# Machine-learning estimates for known or invented materials

ML-r2SCAN meta-GGA run on CrSi/N-terminated diamond(110) stack finished: interface energy = 5.07 J/m²
ML-r2SCAN+rVV10 with HSE06 band edges run on rhombohedral ZnPtF6(01-12)/tetragonal BPO4(100) heterojunction finished: valence offset (film less substrate) = 1.44 eV
ML-r2SCAN+rVV10 run on Rh(001) deposited on TiAl-ended Ti3AlN(001) (remark: this method failed a lab check) finished: work of separation = 5.43 J/m²
ML-r2SCAN meta-GGA run on Cu, dilute Co impurity finished: heat of solution from its element = 0.53 eV
ML-HSE06 + SOC run on InAs0.3125P0.6875–GaAs0.5Sb0.5 heterointerface (substrate: InAs(001)) (remark: this method failed a lab check) finished: hole barrier from the first layer into the second = -0.61 eV
ML-r2SCAN meta-GGA run on monoclinic HfTiO4 (C2/m, monoclinic) finished: mean electron effective mass = 2.8 m_e
ML-r2SCAN+rVV10 with HSE06 band edges run on monoclinic Ag2Al2Te3Se (C2, monoclinic), Mn_Al (remark: further charges may be stable) finished: transition level above valence band (0/-1) = 0.39 eV
ML-HSE06 hybrid DFT run on rhombohedral Li2PO3F (R-3, rhombohedral), (13-41) face, from the bulk band edges finished: ionization energy = 8.54 eV
ML-r2SCAN+U+rVV10 run on monoclinic MoN6H18Cl7 (C2/m, monoclinic) finished: hole mass = 13.0 m_e
ML-r2SCAN+rVV10 with HSE06 band edges run on Tl(0001) deposited on MgF2(110) finished: electron barrier = 2.09 eV
ML-r2SCAN with HSE06 band edges run on ScP/β-Ga2O3(010) stack (remark: this method failed a lab check) finished: electron barrier = 0.28 eV
ML-r2SCAN+U run on monoclinic CaMn(SO3)2 (P21/c, monoclinic), (110) face finished: surface energy = 0.43 J/m2
ML-r2SCAN, quasi-harmonic to first order run on Cu15Si10W3 (Pm-3n) finished: mean linear thermal expansion at 300 K by r2SCAN = 12.4 10⁻⁶/K
ML-HSE06 + SOC run on GaAs0.875P0.125–In0.125Ga0.875As0.6875Sb0.3125 heterointerface (substrate: InP(001)) (remark: this method failed a lab check) finished: hole barrier from the first layer into the second = -0.15 eV
ML-HSE06 hybrid DFT run on monoclinic Rb4NaSmMg2Sb2P2 (Cm, monoclinic) (remark: 4f levels left out) finished: estimated band gap = 1.44 eV
ML-r2SCAN with HSE06 band edges run on VB on Cd2SeTe(110) (remark: this method failed a lab check) finished: electron barrier = -0.33 eV